## AuIn2 (Fm-3m), In and Au on each other's sites, charge: 0
ML-DFT (r2SCAN) results
ΔE for site exchange of a nearby atom pair: 1.56 eV

## monolayer BiOCl on RuO2(110)
ML-r²SCAN+rVV10 with HSE06 band edges results
remark: this method failed a lab check
n-type barrier height: 0.52 eV

## cubic Cu3NbSe4(110) on rhombohedral NaTmS2(10-14)
ML-r²SCAN+rVV10 results
remark: this method failed a lab check
W_sep: 0.69 J/m^2

## InGaAs (In content 18.75%)/AlGaAs (Al content 43.75%) heterojunction on a (001) GaSb substrate
ML-HSE06 with spin–orbit coupling results
remark: this method failed a lab check
conduction band lineup (second layer measured from the first layer): 0.51 eV

## InHfSe (P4/nmm)
ML-DFT (r2SCAN) results
unscreened plasma frequency: 4.55 eV

## ScTiAl2V2Sb2 (I-43m, No. 217)
ML-DFT (r2SCAN) results
shear modulus of elasticity: 54 GPa

## In6WO12 (R-3, No. 148), Co substituting for In
ML-r²SCAN with HSE06 band edges results
remark: further charges may be stable
transition level ε(1−/0) measured from the VBM: 2.58 eV

## a-Nb0.38Se0.37Te0.25
ML-r²SCAN+rVV10 results
remark: a learned potential made the glass
Young modulus: 42.8 GPa